Learned estimates of DFT results (not calculations)

Formula & Space group & Method & Mean electron mass [m_e] \\
\hline
SrAg3GaSe4 & Pnma & ML-DFT-r2SCAN & 0.184 \\
CaSb$_2$N$_4$ & Cc & ML-DFT-r2SCAN & 0.36 \\
Si$_{13}$H$_{16}$O$_4$Se$_2$ & P2$_1$ & ML-r2SCAN+rVV10 & 2.63 \\
Rb$_2$GaAlS$_4$ & Fddd & ML-r2SCAN+rVV10 & 0.48 \\
Mn$_2$CrTaO$_6$ & R3 & ML-r2SCAN+U & 3.1 \\
SrCa$_3$Hf$_3$TiO$_{12}$ & P$\bar{1}$ & ML-DFT-r2SCAN & 1.92 \\
CsPO$_2$N$_2$H$_4$ & R3m & ML-DFT-r2SCAN & 0.45 \\
Sr$_3$Se$_2$Br$_2$ & R$\bar{3}$m & ML-r2SCAN+rVV10 & 0.56 \\
Sc$_3$AlSb$_4$ & P$\bar{4}$3m & ML-r2SCAN+rVV10 & 0.64 \\
K$_2$AcSbTe$_4$ & P2/m & ML-r2SCAN+rVV10 & 0.28 \\
Rb$_2$MnAgHg$_3$Cl$_{14}$ & Cmcm & ML-r2SCAN+rVV10 & 3.4 \\
K$_3$Na$_6$NpBe$_2$O$_{12}$ & P$\bar{1}$ & ML-DFT-r2SCAN & 31 \\
Na$_2$Sc$_2$V$_2$CoO$_{10}$ & P$\bar{1}$ & ML-r2SCAN+U & 6.7 \\
BiSH·H$_2$O & Cmc2$_1$ & ML-r2SCAN+rVV10 & 0.40 \\
C10H18MgN12Te6 & P-1 & ML-r2SCAN+rVV10 & 1.81 \\
Be4TiN4 & P21 & ML-DFT-r2SCAN & 1.27 \\
SrBiF5 & C2/c & ML-DFT-r2SCAN & 1.51 \\
LiPaP$_2$Ge$_7$ & P2$_1$ & ML-r2SCAN+U & 0.85 \\
SrLaAgSe3 & P21/m & ML-r2SCAN+rVV10 & 0.54 \\
CoTcO$_3$ & R3c & ML-r2SCAN+rVV10, without spin-orbit coupling, over all directions & 3.2 \\
BiHgS2Cl & P-6 & ML-r2SCAN+rVV10 & 0.42 \\
Cs$_2$V$_2$O$_6$·H$_2$O & Pbcm & ML-DFT-r2SCAN & 10.2 \\
triberyllium dinitride (Be$_3$N$_2$) & R3m & ML-DFT-r2SCAN & 0.49 \\
Be$_5$Zn$_7$P$_8$ & P$\bar{4}$m2 & ML-DFT-r2SCAN & 0.37 \\
K$_8$CaAg$_2$Cl$_{14}$ & P222$_1$ & ML-r2SCAN+rVV10 & 10.1 \\
Co2As2O7 & P-1 & ML-r2SCAN+U & 0.40 \\
CsRbNa$_{10}$As$_4$ & P$\bar{1}$ & ML-r2SCAN+rVV10 & 0.147 \\
LiSrYO$_3$ & Cmcm & ML-DFT-r2SCAN & 0.65 \\
AgHgBr$_2$ & P$\bar{1}$ & ML-r2SCAN+rVV10 & 0.62 \\
Cs$_2$LiGdI$_6$ & Fm$\bar{3}$m & ML-r2SCAN+rVV10 & 9.5 \\
BeInAsTe & P2$_1$/c & ML-r2SCAN+rVV10 & 0.32 \\
potassium hexachlorotellurate(IV) (K$_2$TeCl$_6$) & Fm$\bar{3}$m & ML-r2SCAN+rVV10 & 0.59 \\